Machine-learning estimates, not calculations

| compound | space group | case | theory | result |
|---|---|---|---|---|
| bixbyite yttrium sesquioxide | - | Ga–F defect pair (Ga$_{Y}$–F$_{O}$) | ML-HSE06 hybrid DFT | binding energy E$_b$ (F$_{O}^{+}$ + Ga$_{Y}^{2-}$ → (F$_{O}$-Ga$_{Y}$)$^{-}$, positive means attraction) 1.18 eV |
| monoclinic zirconium(IV) oxide | - | Fe–C defect pair (Fe$_{i}$–C$_{i}$) | ML-estimated HSE06 hybrid DFT | binding energy E$_b$ (neutral pair from neutral constituents, positive means attraction) 1.41 eV |
| HfSiO4 | I41/amd | Mo on Si's site next to Ta on Hf's site | ML-predicted HSE06 hybrid DFT | binding energy E$_b$ (Fermi level in the middle of the gap, positive means attraction) 0.26 eV |
| anatase titanium(IV) oxide | - | Si–Mg defect pair (Si$_{Ti}$–Mg$_{Ti}$) | ML-estimated HSE06 hybrid DFT | binding energy E$_b$ (Fermi level at the host's own trapped hole's level, positive means attraction) 0.45 eV |
| 4H-carborundum | - | N–Mg defect pair (N$_{i}$–Mg$_{C}$) | surrogate HSE06 hybrid DFT | binding energy E$_b$ (Fermi level at the conduction band minimum, positive means attraction) -0.52 eV |
| zinc-blende InP | F-43m | B on In's site next to S on P's site | ML-estimated HSE06 hybrid DFT | binding energy E$_b$ (B$_{In}^{0}$ + S$_{P}^{+}$ → (B$_{In}$-S$_{P}$)$^{+}$, positive means attraction) -0.06 eV |
| 2H-WSe2 | P63/mmc | C on Se's site next to interstitial K | ML-HSE06 hybrid DFT | binding energy E$_b$ (C$_{Se}^{-}$ + K$_{i}^{+}$ → (C$_{Se}$-K$_{i}$)$^{0}$, positive means attraction) 0.65 eV |
| α-quartz silicon(IV) oxide | - | Zr–As defect pair (Zr$_{Si}$–As$_{O}$) | ML-HSE06 hybrid DFT | binding energy E$_b$ (As$_{O}^{3+}$ + Zr$_{Si}^{0}$ → (As$_{O}$-Zr$_{Si}$)$^{3+}$, positive means attraction) 2.54 eV |
| rhombohedral lanthanum aluminium oxide | R-3c | In–In defect pair (In$_{La}$–In$_{Al}$) | ML-estimated HSE06 hybrid DFT | binding energy E$_b$ (In$_{Al}^{0}$ + In$_{La}^{0}$ → (In$_{Al}$-In$_{La}$)$^{0}$, positive means attraction) 0.18 eV |
| baddeleyite-type hafnium(IV) oxide | - | Te–Mo defect pair (Te$_{O}$–Mo$_{Hf}$) | ML-HSE06 hybrid DFT | binding energy E$_b$ (Fermi level at the conduction band minimum, positive means attraction) 1.22 eV |
| diamond cubic elemental silicon | - | Na–Te defect pair (Na$_{i}$–Te$_{Si}$) | estimated HSE06 hybrid DFT | binding energy E$_b$ (Fermi level at the valence band maximum, positive means attraction) -0.74 eV |
| beta-trisilicon tetranitride | P6$_3$/m | C–I defect pair (C$_{i}$–I$_{N}$) | ML-predicted HSE06 hybrid DFT | binding energy E$_b$ (I$_{N}^{0}$ + C$_{i}^{2-}$ → (I$_{N}$-C$_{i}$)$^{2-}$, positive means attraction) 1.36 eV |
| bixbyite diindium trioxide | - | In–Fe defect pair (In$_{i}$–Fe$_{i}$) | surrogate HSE06 hybrid DFT | binding energy E$_b$ (neutral pair from neutral constituents, positive means attraction) 0.46 eV |
| magnesium monoxide (MgO) | Fm-3m | Cr–N defect pair (Cr$_{i}$–N$_{O}$) | surrogate HSE06 hybrid DFT | binding energy E$_b$ (N$_{O}^{-}$ + Cr$_{i}^{+}$ → (N$_{O}$-Cr$_{i}$)$^{0}$, positive means attraction) 1.07 eV |
| ZB gallium monoarsenide | - | Y–Sr defect pair (Y$_{Ga}$–Sr$_{Ga}$) | estimated HSE06 hybrid DFT | binding energy E$_b$ (Sr$_{Ga}^{-}$ + Y$_{Ga}^{0}$ → (Sr$_{Ga}$-Y$_{Ga}$)$^{-}$, positive means attraction) -0.04 eV |
| tetragonal tin(II) oxide | - | B–As defect pair (B$_{Sn}$–As$_{Sn}$) | ML-HSE06 hybrid DFT | binding energy E$_b$ (As$_{Sn}^{+}$ + B$_{Sn}^{0}$ → (As$_{Sn}$-B$_{Sn}$)$^{+}$, positive means attraction) 0.32 eV |
| wurtzite gallium mononitride | - | H–Nb defect pair (H$_{i}$–Nb$_{Ga}$) | ML-predicted HSE06 hybrid DFT | binding energy E$_b$ (Nb$_{Ga}^{+}$ + H$_{i}^{-}$ → (Nb$_{Ga}$-H$_{i}$)$^{0}$, positive means attraction) 1.46 eV |
| zinc-blende CdTe | F-43m | Ag on Cd's site next to La on Cd's site | surrogate HSE06 hybrid DFT | binding energy E$_b$ (Ag$_{Cd}^{-}$ + La$_{Cd}^{+}$ → (Ag$_{Cd}$-La$_{Cd}$)$^{0}$, positive means attraction) 0.31 eV |
| A-lanthanum sesquioxide | - | vacancy–Ga defect pair (V$_{O}$–Ga$_{La}$) | ML-predicted HSE06 hybrid DFT | binding energy E$_b$ (neutral pair from neutral constituents, positive means attraction) 0.74 eV |
| diamond-cubic Ge | Fd-3m | Au on Ge's site next to a vacancy of Ge | estimated HSE06 hybrid DFT | binding energy E$_b$ (Au$_{Ge}^{-}$ + V$_{Ge}^{2-}$ → (Au$_{Ge}$-V$_{Ge}$)$^{3-}$, positive means attraction) 1.37 eV |
| sinoite (disilicon dinitride oxide) | - | Ge–Cu defect pair (Ge$_{Si}$–Cu$_{Si}$) | estimated HSE06 hybrid DFT | binding energy E$_b$ (Cu$_{Si}^{3-}$ + Ge$_{Si}^{2-}$ → (Cu$_{Si}$-Ge$_{Si}$)$^{5-}$, positive means attraction) -2.08 eV |
| wurtzite beryllium monoxide | - | vacancy–Ga defect pair (V$_{Be}$–Ga$_{O}$) | ML-estimated HSE06 hybrid DFT | binding energy E$_b$ (Fermi level in the middle of the gap, positive means attraction) 2.29 eV |
| h-boron nitride | - | Ti–B defect pair (Ti$_{B}$–B$_{N}$) | ML-estimated HSE06 hybrid DFT | binding energy E$_b$ (neutral pair from neutral constituents, positive means attraction) 1.75 eV |
| wurtzite zinc monoxide | - | O–Sn defect pair (O$_{i}$–Sn$_{Zn}$) | estimated HSE06 hybrid DFT | binding energy E$_b$ (Sn$_{Zn}^{2+}$ + O$_{i}^{0}$ → (Sn$_{Zn}$-O$_{i}$)$^{2+}$, positive means attraction) 0.02 eV |